Output of a DFT surrogate for known or invented materials (not simulated directly)

crystal, space group, system, functional, result
LiCa2Cu3TcW, P1, -, ML-r2SCAN, sunlight absorbed by an opaque piece 41.5 %
La-Zn-Ag compound La2Zn12Ag5, R-3m, -, ML-r2SCAN, absorption of a small sphere in water (400 to 700 nm) 17.0 μm²/μm³
BaTeP2CO2, R-3c, -, ML-r2SCAN, predicted least direct gap slope with log volume 1.49 eV
Ba3Sm3NbSi2O14, P321, 300 K, ML-r2SCAN+U, lattice thermal conductivity 1.80 W/(m K)